Machine-learning estimates, not calculations

- α-quartz SiO2, interstitial Li paired with substitutional Te on the O site at nearest-neighbour distance: ML-estimated HSE06 (remark: shallow levels aren't counted) CBM-referenced depth of ε(+1/-1) 1.73 eV
- diamond, vacancy of C next to interstitial Na: surrogate HSE06 (remark: shallow levels aren't counted) CBM-referenced depth of ε(+1/0) 4.48 eV
- monoclinic ZrO2, As on O's site next to Ti on Zr's site: surrogate HSE06 (remark: shallow levels aren't counted) ε(+5/+3) measured down from the conduction band edge 3.45 eV
- polar orthorhombic HfO2, N_i defect paired with the La_Hf substitutional defect at nearest-neighbour distance: ML-HSE06 (remark: shallow levels aren't counted) 0/-2 transition level relative to the CBM (downward) 3.3 eV
- tetragonal SnO, Al on Sn's site next to K on Sn's site: ML-estimated HSE06 (remark: shallow levels aren't counted) transition level below conduction band (0/-2) 0.05 eV
- cubic InP [F-43m], H_i interstitial beside a Ti_In substitution: ML-estimated HSE06 (remark: shallow levels aren't counted) +1/0 transition level relative to the CBM (downward) 0.29 eV
- wurtzite GaN [P63mc], Ge_Ga-Sr_Ga pair: surrogate HSE06 (remark: shallow levels aren't counted) charge transition level (+1/0) below the conduction band minimum 2.84 eV
- bixbyite In2O3, nearest-neighbor pair of gallium replacing an indium atom and arsenic in place of one indium atom: ML-HSE06 (remark: shallow levels aren't counted) energy of the +2/0 transition below the conduction band bottom 0.27 eV
- bixbyite Y2O3, nearest-neighbor pair of niobium on the yttrium site and a C_Y substitution: ML-predicted HSE06 (remark: shallow levels aren't counted) transition level below conduction band (-3/-4) 0.29 eV
- α-Al2O3, extra, interstitial copper atom beside phosphorus replacing an oxygen atom: ML-predicted HSE06 (remark: shallow levels aren't counted) +7/+5 transition level relative to the CBM (downward) 7.96 eV
- β-Ga2O3, first-neighbour pair formed by Hf at a site normally held by Ga and P at a site normally held by O: ML-estimated HSE06 (remark: shallow levels aren't counted) depth of the +6/+4 level below the CBM 3.03 eV
- rhombohedral LaAlO3 [R-3c], W_Al-Cu_i pair: ML-predicted HSE06 (remark: shallow levels aren't counted) +3/+2 transition level relative to the CBM (downward) 2.1 eV
- zinc-blende GaAs, Mo atom occupying a Ga site paired with a missing Ga atom: ML-HSE06 (remark: shallow levels aren't counted) distance of the +1/0 level below the conduction band 1.34 eV
- fluorite CaF2, Ta on Ca's site next to interstitial H: ML-predicted HSE06 (remark: shallow levels aren't counted) transition level below conduction band (+4/+2) 5.83 eV